Estimated by a model fitted to DFT

Q: What does ML-estimated HSE06 give for the Mn_Hf–Sr_Hf center in baddeleyite-type hafnium dioxide?
A: The binding energy of the complex (Mn_Hf′′′ + Sr_Hf′′ ⇌ (Mn_Hf-Sr_Hf)′′′′′, energy cost of separating the pair) is -1.14 eV.